Please note that all values here are machine-learned estimates of the indicated method's results, not actual calculations or measurements. Some random noise has been added.

In the case of a layer of Sb(0001) on a substrate of B-terminated aluminium diboride-structured HfB2(0001) with 12.7 Al atoms per square nanometre sandwiched between them (remark: this method has passed no lab check, and failed one on pairs that react), the relaxed work of separation (cost per unit area of detaching the film, with the impurity on the more favourable face) from ML-predicted r2SCAN+rVV10 is 1.48 J m-2.
The ML-predicted r²SCAN data give the relaxed film-substrate work of separation for Bi(0001) on C49-structured HfSi2(111) with H at 2.00 monolayer coverage trapped beneath the film (remark: not checked against measurements) as 0.1 J m-2.
The relaxed adhesion energy (work per area to split the interface, minimized over which surface keeps the impurity) that ML-predicted r2SCAN+rVV10 assigns to the Ag(111)/C40-structured VSi2(11-21) junction incorporating Cl at 0.43 monolayer coverage (remark: this method has passed no lab check, and failed one on pairs that react) is 0.55 J m-2.
ML-predicted r²SCAN puts the impurity-modified work of separation for the Ru(0001)/HfO2(001) (baddeleyite type) stack with 6.3 atoms/nm² of B between the layers (remark: not checked against measurements) at about 1.7 J m-2.
We consider antifluorite-structured Na2O(111) covered first with 1/4 ML of O and then with Ir(111) (remark: not checked against measurements), for which the ML-predicted r²SCAN work of adhesion (energy per area to part the interface into relaxed surfaces, leaving the impurity where the energy is lower) is about 0.7 J m-2.
The ML-predicted r2SCAN+rVV10 number for the work of adhesion (energy per area to part the interface into relaxed surfaces, leaving the impurity where the energy is lower) of the Ni(111)/ZrO2(100) (polar orthorhombic hafnia type) interface with H at an areal density of 13.0 nm^-2 (remark: this method failed a lab check: a work of adhesion's change between two substrates) is 0.4 J m-2.
Question: For TiAl(101) bonded to β-YF3-structured YF3(010) with 8.1e14 S atoms per square centimetre in between (remark: this method failed a lab check: a work of adhesion's change between two substrates), what is the relaxed separation energy per unit area in ML-predicted r2SCAN+rVV10? Answer: 0.4 J m-2.
The entry for Sn(100) deposited over S at 10.5 atoms per nm² on rock salt-structured ZrN(001) (remark: this method has passed no lab check, and failed one on pairs that react) records the ML-predicted r2SCAN+rVV10 relaxed work of adhesion as 0.5 J m-2.
The short answer is that the ML-predicted r2SCAN+rVV10 relaxed adhesion energy (work per area to split the interface, minimized over which surface keeps the impurity) for Sn(100) on tugarinovite-structured MoO2(010) with P at 8.4 atoms per nm² where the two meet (remark: this method has passed no lab check, and failed one on pairs that react) is 0.7 J m-2.
As for a layer of Sn(100) on a substrate of MnP-structured PtSi(111) with 1.14 ML of Si sandwiched between them (remark: this method has passed no lab check, and failed one on pairs that react), the relaxed interfacial work of separation with ML-predicted r2SCAN+rVV10 comes out at about 1.15 J m-2.
Checked the ML-predicted r²SCAN relaxed separation energy per unit area for W(110) on Si-terminated 312 MAX-structured Ti3SiC2(0001) with O at a dose of 7.4e14 cm^-2 trapped beneath the film (remark: not checked against measurements) and got 1.5 J m-2.
This section concerns the Ag(111)/Ti-terminated Mn5Si3-structured Ti5Si3(10-11) interface with S at an areal density of 6.6 nm^-2 (remark: this method has passed no lab check, and failed one on pairs that react), whose separation energy per unit area (after relaxation, impurity kept on the side that minimizes the energy) in ML-predicted r2SCAN+rVV10 is about 0.7 J m-2.
The relaxed separation energy per unit area for antifluorite-structured Li2O(110) coated with Zn(0001), with N at 0.50 monolayer coverage at the boundary (remark: this method failed a lab check: a work of adhesion's change between two substrates), according to ML-predicted r2SCAN+rVV10, is about 0.5 J m-2.
For a system consisting of the Ir(111)/Pt-terminated delafossite-structured PtCoO2(0001) junction incorporating 10.4 atoms/nm² of C (remark: not checked against measurements), the ML-predicted r²SCAN relaxed separation work (lower of the values for leaving the impurity on the film or on the substrate) is about 4.2 J m-2.
As for Pt(111) on SiO2(001) (α-cristobalite type) with 11.1 atoms/nm² of H trapped beneath the film (remark: not checked against measurements), the interfacial work of separation (both surfaces relaxed, impurity retained by the one that binds it more strongly) with ML-predicted r²SCAN comes out at 1.1 J m-2.
The ML-predicted r2SCAN+rVV10 functional places the interfacial work of separation (both surfaces relaxed, impurity retained by the one that binds it more strongly) for the La(111)-on-fluorite-structured CaF2(110) interface carrying 8.0 atoms/nm² of H (remark: this method failed a lab check: a work of adhesion's change between two substrates) at 0.85 J m-2.
ML-predicted r²SCAN | AgMg(110)/In2O3(110) (bixbyite type) with N at 6.2 atoms per nm² between film and substrate (remark: not checked against measurements) | relaxed work of separation (impurity left on the energetically preferred surface) | about 1.25 J m-2
The film-substrate work of separation (including relaxation, with the impurity remaining on the surface where it is more stable) obtained with ML-predicted r²SCAN for the K(110)/anti-CdI2-structured Ta2C(01-11) interface after the addition of 1.6 atoms/nm² of H (remark: not checked against measurements) is about 0.73 J m-2.
